formula, space group, functional, VBM depth below vacuum [eV]
TiZn₈Ge₃Si₄P₁₆ (100), I-4, ML-r2SCAN meta-GGA, 5.3